Output of a DFT surrogate for possibly hypothetical materials (not simulated directly).

1. a-Ta2O5-HfO2-Sc2O3 (molar ratio 77.3:18.2:4.5): ML-DFT-r2SCAN (remark: a learned potential made the glass) static dielectric constant 18.7
2. a-Se69Ga18As13: ML-DFT-r2SCAN (remark: a learned potential made the glass) static dielectric constant 11.7
3. amorphous Ti43La21Al18Te18 oxide: ML-DFT-r2SCAN (remark: a learned potential made the glass) static dielectric constant 21.2
4. amorphous Si65B24Ta11 oxynitride with 17% N: ML-DFT-r2SCAN (remark: a learned potential made the glass) static dielectric constant 5.25
5. amorphous N56La25Al19 oxide: ML-DFT-r2SCAN (remark: a learned potential made the glass) static dielectric constant 11.1
6. amorphous Co61B30Al9 oxynitride with 46% N: ML-DFT-r2SCAN (remark: a learned potential made the glass) static dielectric constant 11.5
7. a-Si0.93Al0.07ON0.64: ML-DFT-r2SCAN (remark: a learned potential made the glass) static dielectric constant 5.84
8. a-B2O3–HfO2–SiO2–CaO (30.7 mol% B2O3, 41.8 mol% HfO2, 15.7 mol% SiO2, 11.8 mol% CaO): ML-DFT-r2SCAN (remark: a learned potential made the glass) static dielectric constant 8.7
9. amorphous In35S65: ML-DFT-r2SCAN (remark: a learned potential made the glass) static dielectric constant 15.5
10. a-S67Sb28As5: ML-DFT-r2SCAN (remark: a learned potential made the glass) static dielectric constant 16.1
11. a-Se41Te37Ge22: ML-DFT-r2SCAN (remark: a learned potential made the glass) static dielectric constant 14.3
12. a-HfO2–ZrO2–La2O3–Nb2O5 (44.2 mol% HfO2, 39.5 mol% ZrO2, 11 mol% La2O3, 5.2 mol% Nb2O5): ML-DFT-r2SCAN (remark: a learned potential made the glass) static dielectric constant 22.4
13. a-Ca0.56Si0.44O0.47N0.65: ML-DFT-r2SCAN (remark: a learned potential made the glass) static dielectric constant 12.5
14. a-Al2O3–SiO2–B2O3 (30.1 mol% Al2O3, 60.1 mol% SiO2, 9.8 mol% B2O3): ML-DFT-r2SCAN (remark: a learned potential made the glass) static dielectric constant 5.20
15. a-ZrO2–Bi2O3–HfO2 (79.3 mol% ZrO2, 14.9 mol% Bi2O3, 5.7 mol% HfO2): ML-DFT-r2SCAN (remark: a learned potential made the glass) static dielectric constant 25.1
16. a-Lu2O3–ZrO2 (35.1 mol% Lu2O3, 64.9 mol% ZrO2): ML-DFT-r2SCAN (remark: a learned potential made the glass) static dielectric constant 19.2